ML-r2SCAN gives HfTi4Nb (space group C2/m, #12) a formation energy with spin-orbit coupling of 0.09 eV/atom.
ML-r2SCAN gives PbB5O7F3 (space group Cmc21) a strongest infrared line of 1135 cm-1.